Estimates, from a fitted model

Columns: ML-estimated bandgap [electron-volts]; ML-estimated room-temperature thermal conductivity [W/m·K]; ML-estimated polycrystalline bulk modulus [GPa]
RbBi9(Mn2S9)2: 0.9 0.87 35.4
B5Pb8O15F: 3.5 1.15 54
BaMg5As4: 1.4 3.46 46.2
FeAs4P4: 0.40 6.8 98
SiAg2Ga2Se6: 2.3 0.51 42.7
YAsSe2O8: 4.8 2.08 62
Ca2NiTaO6: 2.5 2.52 164
Ga0.6Al0.4As0.28Sb0.72: 1.1 6.9 63
TeGeO3: 3.8 2.75 40.3
K3.5Na0.5MgAs2: 1.2 1.06 18.4
K3Nb2Sb0.08As0.92Se11: 1.5 0.73 19.7
AgS2Tm (I41md): 2.4 1.19 67
Sr0.6Ca2.4InS4Cl: 3.2 1.20 47.5
SZn(CN)4: 5.4 3.13 15.9
Ce8S15P2 (I41cd): 2.2 1.20 64
Ag2PdS2: 0.66 0.67 69
LiEuAlF6: 4.8 2.49 61
Ba9B3Ru4P3O17: 2.3 1.86 68
In2SiSe3: 1.5 0.78 21.9
Hg2GeS4: 2.2 0.83 42.4
Eu4InAgS6: 1.7 1.17 56
RbSnBiO4: 3.0 1.46 64
Na2Dy2Ti3O10: 3.4 1.83 149
K2AgBr2I: 3.4 0.412 17.7